Surrogate-model predictions

ML-estimated HSE06 hybrid DFT gives Nb substituting for Hf adjacent to an interstitial K atom in m-hafnium(IV) oxide a binding energy (positive if they attract) (Nb_Hf(-1) + K_i(0) → Nb_Hf–K_i(-1)) of 0.44 eV.